Learned estimates of DFT results for known or invented materials (not calculations):

compound & symmetry & theory & estimated E$_g$ [eV] \\
\hline
Na2Li4Ag3Sb3 & P-1 & ML-HSE06 & 0.6 \\
AgCuS & Fddd & ML-HSE06 & 1.4 \\